Estimated by a model fitted to DFT

cubic Si in Fd-3m, V_Si-mediated Zn_Si diffusion, diamond-cubic, net charge 0 by surrogate r²SCAN => migration barrier 1.42 eV
β-Si3N4, Ti_Si–Zn_Si by ML-estimated HSE => binding energy E_b (Ti_Si^{0} + Zn_Si^{0} -> (Ti_Si-Zn_Si)^{0}, positive if bound) 0.35 eV
HfZrO4 in Pc, In on Hf's site next to Zr on O's site, an ordered alloy by surrogate HSE (remark: shallow levels aren't counted) => (1+/0) level relative to the valence band maximum 3.85 eV
hexagonal SiC in P63mc, V_Si-mediated Lu_Si diffusion, 4H, singly negative by surrogate r²SCAN => migration barrier 4.27 eV
wurtzite GaN in P63mc, Ag on Ga's site next to Sn on Ga's site by estimated HSE (remark: shallow levels aren't counted) => (1+/0) level relative to the valence band maximum 0.5 eV
cubic CdTe in F-43m, V_Cd-mediated Sr_Cd diffusion, zinc-blende, doubly negative by ML-r²SCAN => migration barrier 1.45 eV
2H-MoS2, Mn_Mo–Re_Mo by ML-predicted HSE => binding energy E_b (Fermi level in the middle of the gap, positive if bound) 0.31 eV
cubic C in Fd-3m, H_i–Ni_i by estimated HSE => binding energy E_b (neutral pair from neutral constituents, positive if bound) 1.41 eV
rhombohedral Al2O3 in R-3c, V_Al-mediated Sr_Al diffusion, corundum, net charge -4 by estimated r²SCAN => migration barrier 2.68 eV
bixbyite In2O3 in Ia-3, La_In–F_i by surrogate HSE (remark: shallow levels aren't counted) => (0/1-) level relative to the valence band maximum 0.99 eV
wurtzite ZnO, Re_Zn–Sn_Zn by ML-HSE => binding energy E_b (Fermi level at the conduction band minimum, positive if bound) 0.28 eV
monoclinic HfO2 in P21/c, Te_O–Ti_Hf by estimated HSE => binding energy E_b (neutral pair from neutral constituents, positive if bound) 1.09 eV